We used a machine-learned model to estimate what the named method would give for every value below; these are not calculations or measurements. Some random noise has been added.

For the interface between In(101) and baddeleyite-type ZrO2(001) containing an amount of N equivalent to 1/4 ML (remark: this method failed a lab check: a work of adhesion's change between two substrates), the ML-r2SCAN+rVV10 relaxed work of separation is 0.9 J/m2.
The ML-r2SCAN+rVV10 prediction for the work of separation after relaxation of AgMg(110)/Mg-ended MgB2(0001) (aluminium diboride structure) with 7.8e14 S atoms per square centimetre between film and substrate (remark: this method has passed no lab check, and failed one on pairs that react) is about 1.8 J/m2.
The ML-r2SCAN functional places the relaxed work of adhesion for the Cr(110)/fluorite-type SrF2(111) interface after the addition of B at an areal density of 13.9 nm^-2 (remark: not checked against measurements) at about 0.4 J/m².
For a system consisting of shcherbinaite-type V2O5(001) covered first with 1.1e15 H atoms per square centimetre and then with Cu(111) (remark: not checked against measurements), the ML-r2SCAN relaxed adhesion energy (work per area to split the interface, minimized over which surface keeps the impurity) is about 0.4 J/m2.
The ML-r2SCAN data give the film-substrate work of separation (including relaxation, with the impurity remaining on the surface where it is more stable) for Sn(100) on polar orthorhombic hafnia-type ZrO2(210) with B at 1.33 monolayer coverage where the two meet (remark: not checked against measurements) as 0.77 J/m2.
With the ML-r2SCAN functional, the interfacial work of separation for the Nb(110)-on-rock salt-type TiN(110) interface carrying an amount of O equivalent to 1/3 ML (remark: not checked against measurements) works out to 2.9 J/m2.
Checked the ML-r2SCAN interfacial work of separation (both surfaces relaxed, impurity retained by the one that binds it more strongly) for Pb(001) deposited over 1.75 ML of Cl on B-ended aluminium diboride-type NbB2(0001) (remark: not checked against measurements) and got about 0.2 J/m².
The ML-r2SCAN value of the impurity-modified work of separation for CoAl(110) bonded to rock salt-type MgO(001) with a sheet density of 1.1e15 Cl atoms per cm² in between (remark: not checked against measurements) is 0.4 J/m².
According to ML-r2SCAN+rVV10, the relaxed interfacial work of separation for VB(101) (CrB structure) coated with La(111), with 7.9 Cr atoms per square nanometre at the boundary (remark: this method has passed no lab check, and failed one on pairs that react) equals 3.3 J/m².
For a film of W(110) on FeSi-type RhSi(001) with 3.4 S atoms per square nanometre at the interface (remark: this method has passed no lab check, and failed one on pairs that react), ML-r2SCAN+rVV10 gives the relaxed film-substrate work of separation as 2.2 J/m2.
The ML-r2SCAN+rVV10 number for the relaxed adhesion energy (work per area to split the interface, minimized over which surface keeps the impurity) of Zn(0001) on CrB-type NbB(111) with 10.9 C atoms per square nanometre between them (remark: this method has passed no lab check, and failed one on pairs that react) is 0.7 J/m².
Turning to the W(110)/rock salt-type TiC(001) interface with S at a coverage of 0.92 ML (remark: not checked against measurements), the ML-r2SCAN interfacial work of separation (both surfaces relaxed, impurity retained by the one that binds it more strongly) amounts to 1.2 J/m2.
The relaxed work of separation (impurity left on the energetically preferred surface) obtained with ML-r2SCAN for a film of Cu(111) on Nb-ended NbB2(0001) (aluminium diboride structure) with an amount of B equivalent to 0.23 ML at the interface (remark: not checked against measurements) is 3.9 J/m².
With exchange and correlation described by ML-r2SCAN, the interfacial work of separation (both surfaces relaxed, impurity retained by the one that binds it more strongly) for the Re(0001)/TiO2(101) (rutile structure) boundary decorated with N at 0.87 monolayer coverage (remark: not checked against measurements) is 0.3 J/m².
Evaluating the film-substrate work of separation (including relaxation, with the impurity remaining on the surface where it is more stable) for the W(110)/matlockite-type LaOBr(001) junction incorporating 5.8e14 B atoms per square centimetre (remark: this method failed a lab check: a work of adhesion's change between two substrates) with ML-r2SCAN+rVV10 gives 0.42 J/m².
